ML-r2SCAN+rVV10 shifted to the HSE06 gap gives CCu6N5NaO3 (space group C2/c) an ideal PCE at 0.5 μm absorber thickness (direct transitions only) of 18 %.